{"compound": "MgP₂Zn₂", "space_group": "P3̄m1, no. 164", "method": "ML-r2SCAN meta-GGA", "electronic permittivity": 10.6}
{"compound": "BaF₈Pd₂Sr", "space_group": "I4̄, no. 82", "method": "ML-r2SCAN meta-GGA", "electronic permittivity": 2.72}
{"compound": "Ag3VS2Se2", "space_group": "Cmm2", "method": "ML-r²SCAN and r²SCAN+rVV10", "electronic permittivity": 5.80}
{"compound": "Ag2HfO3", "space_group": "P31m", "method": "ML-r2SCAN meta-GGA", "electronic permittivity by r2SCAN": 5.43}
{"compound": "CoNa₆S₇", "space_group": "P1̄, no. 2", "method": "ML-HSE06, on the structure from r²SCAN+rVV10", "electronic permittivity": 4.67}
{"compound": "C13H14BN3O", "space_group": "P-1", "method": "ML-r2SCAN meta-GGA", "electronic permittivity by r2SCAN": 2.93}
{"compound": "CuFePb₆Se₁₀", "space_group": "P1, no. 1", "method": "ML-r2SCAN meta-GGA", "electronic permittivity by r2SCAN": 14.8}
{"compound": "barium tetraborate (BaB₄O₇)", "space_group": "I2₁3, no. 199", "method": "ML-r2SCAN meta-GGA", "electronic permittivity by r2SCAN": 2.77}
{"compound": "BeCaO₆Ti₂", "space_group": "Cmcm, no. 63", "method": "ML-HSE06 hybrid DFT", "electronic permittivity": 4.38}
{"compound": "hexagonal praseodymium(III) hydroxide", "method": "ML-r2SCAN meta-GGA", "electronic permittivity": 3.15}
{"compound": "AlO₃Sb", "space_group": "R3̄, no. 148", "method": "ML-r²SCAN and r²SCAN+rVV10", "electronic permittivity": 3.68}
{"compound": "O₄SnTi", "space_group": "I4̄m2, no. 119", "method": "ML-r2SCAN meta-GGA", "electronic permittivity": 4.89}
{"compound": "Ba₂CaF₂O₂", "space_group": "I4/mmm, no. 139", "method": "ML-r2SCAN meta-GGA", "electronic permittivity by r2SCAN": 3.12}
{"compound": "BaCdSiTe4", "space_group": "Ama2", "method": "ML-r2SCAN meta-GGA", "electronic permittivity by r2SCAN": 6.79}
{"compound": "Cs₂INdO₆", "space_group": "Fm3̄m, no. 225", "method": "ML-r2SCAN meta-GGA", "electronic permittivity by r2SCAN": 3.77}
{"compound": "AgAlO2", "space_group": "P63/mmc", "method": "ML-r2SCAN meta-GGA", "electronic permittivity": 5.43}
{"compound": "Gd₅Mo₂O₁₂", "space_group": "Pmn2₁, no. 31", "method": "ML-HSE06 hybrid DFT", "electronic permittivity": 4.58}
{"compound": "CaPb₃S₄", "space_group": "R3̄m, no. 166", "method": "ML-r2SCAN meta-GGA", "electronic permittivity": 9.7}
{"compound": "F₁₂K₂OZr₃", "space_group": "R3̄m, no. 166", "method": "ML-r2SCAN meta-GGA", "electronic permittivity": 2.49}
{"compound": "tavorite-type iron fluorosulfate", "space_group": "P1̄, no. 2", "method": "ML-HSE06 hybrid DFT", "electronic permittivity": 3.12}
{"compound": "H₄LiN₂O₆RbS₂", "space_group": "P1̄, no. 2", "method": "ML-r2SCAN meta-GGA", "electronic permittivity": 2.27}
{"compound": "Li2Zr4O9", "space_group": "P-3c1", "method": "ML-HSE06 hybrid DFT", "electronic permittivity": 3.94}
{"compound": "ZnGe(SO4)3", "space_group": "R3c", "method": "ML-r2SCAN meta-GGA", "electronic permittivity": 2.67}
{"compound": "BO₅PbSb", "space_group": "P3₁21, no. 152", "method": "ML-HSE06 hybrid DFT", "electronic permittivity": 3.87}